Estimates, from a fitted model

Columns: ML-estimated E_g [electron volts]; ML-estimated heat of formation [eV per atom]; ML-estimated volume modulus [GPa]
Ba₂AlAgSe₄: 2.38 -1.6 42.4
AgAlSnTe₄: 0.95 -0.33 27.6
In3Ga7Te9Se6: 1.42 -0.57 32.3
K₂.₄Cs₀.₆Ga₃P₄: 1.62 -0.59 36.9
MnFeTeO: 1.29 -1.0 48.2
P4mm ScCoS3: 0.84 -1.3 65
In0.86Ga0.14As: 0.50 -0.30 61
Gd₄Ti₀.₉V₀.₁S₄O₄: 1.01 -3.0 99
Sr3B2TeO9: 4.08 -2.7 97
Zn4MgCr6Hg3Se17: 1.08 -0.68 59
Tb₄GaSbS₆.₃O₂.₇: 2.24 -2.2 81
CsSn₀.₈₃Ge₀.₁₇Br₃: 1.86 -1.4 16.8
Sn₂Ir₂S₇: 1.24 -0.53 69
Ba₂AgH₅PbSN₆: 2.07 -0.32 36.4
La₄Cd₃S₃O₁₁: 3.56 -2.5 90
EuZn₀.₇Cd₁.₃Sb₂ (P3̄m1, trigonal): 0.48 -0.58 42.1
Er₀.₉Tb₀.₁Cr₀.₈Fe₀.₂O₃: 2.32 -3.1 199
Ba₀.₉Ca₀.₁NaB₅O₉: 4.53 -2.8 39.6
CsTl₀.₇₁₂Au₀.₁₇₈Cl₃: 2.15 -1.5 14.1
CsYSiS₄: 3.76 -1.7 25.4
Ba₂CoGe₂H₇: 1.76 -0.40 33.3
Rb₀.₂K₀.₈TbZnTe₃: 1.72 -1.2 22.7
SnS₀.₉Te₀.₁: 1.00 -0.47 34.5
CsSn₂Br₀.₀₈Cl₄.₉₂: 3.95 -1.4 15.2